Throughout this document, values are a machine-learned model's estimates of what the named functional would produce, not calculations or measurements. Some random noise has been added.

For an extra Pt atom between lattice sites in the first coordination shell of C at a site normally held by Hf in HfSiO4 (I41/amd), we find the ML-predicted HSE06 pair binding energy (neutral charge states, negative if unbound) to be 4.49 eV.
Modelling B at a site normally held by Ge in the first coordination shell of a substitutional vanadium atom in Ge with ML-predicted HSE06, one finds that the pair binding strength (energy by which the neutral pair lies below its separate neutral constituents) is 1.1 eV.
The work of separation (relaxed, with the impurity staying on whichever surface gives the lower energy) obtained with ML-predicted r2SCAN+rVV10 for an interface holding 12.1 atoms/nm² of Al between TiAl(101) and Al-ended Ti2AlN(0001) (211 MAX structure) (remark: this method has passed no lab check, and failed one on pairs that react) is 2.3 J/m².
The short answer is that the ML-predicted r2SCAN segregation energy (dopant energy at the best interface site minus that inside the semiconductor) for Nb at an interstitial site at the junction of V3Pt (relaxed from COD 1538794) and Ge(110) (remark: an idealized interface) is -2.3 eV.
We consider the interface between Co(0001) and zircon-type ScPO4(100) containing a sheet density of 7.9e14 O atoms per cm² (remark: this method failed a lab check: a work of adhesion's change between two substrates), for which the ML-predicted r2SCAN+rVV10 relaxed interfacial work of separation is 0.4 J/m2.
In ML-predicted HSE06, the interstitial trapping energy associated with the complex formed when a single Co interstitial joins the dopant-decorated vacancy SnV in Si (Fd-3m) (remark: all defects neutral) is 3.0 eV.
As for an interstitial Na atom held at the dopant-decorated vacancy Mg2V in silicon, the trap binding energy (last interstitial only, all species neutral, positive if trapped) with ML-predicted HSE06 comes out at 2.0 eV.
This section concerns an extra Au atom between lattice sites at the Ge(001) face beneath a layer of SrSi (relaxed from COD 1538529) (remark: an idealized interface), whose segregation energy per dopant atom in ML-predicted r2SCAN is -2.66 eV.
Within the ML-predicted r2SCAN approximation, the solute segregation energy (energy with the dopant at its preferred interface site less that with it in the semiconductor) for Al at an interstitial site in the interfacial region of YGa2 (relaxed from COD 1523117)/Si(001) (remark: an idealized interface) takes the value -2.37 eV.
If ML-predicted r2SCAN is used for a single Ge atom replacing Si at an interface site in the NbPt2/Si(110) stack (remark: an idealized interface), the resulting bulk-to-interface segregation energy is 0.1 eV.
In the ML-predicted r2SCAN description of an overlayer of Co(0001) on Ti-ended Ti5Si3(0001) (Mn5Si3 structure) with 8.4e14 S atoms per square centimetre at the buried interface (remark: not checked against measurements), the relaxed film-substrate work of separation is 2.5 J/m2.
The interfacial work of separation for Os(0001)/Fe2P-type Pd2Si(11-21) with a sheet density of 5.6e14 N atoms per cm² between film and substrate (remark: not checked against measurements), according to ML-predicted r2SCAN, is about 1.80 J/m2.
For the segregation energy (best interface site versus semiconductor bulk, negative values favour pile-up) for Al occupying one Si site sitting between the YGe film and the Si(110) surface (remark: an idealized interface), the ML-predicted r2SCAN value is -0.7 eV.
Applied to substitutional B placed at the ErBi-on-Si(111) interface (remark: an idealized interface), ML-predicted r2SCAN gives the interfacial segregation energy (energy at the preferred interface site, taking the semiconductor interior as zero) as -0.39 eV.
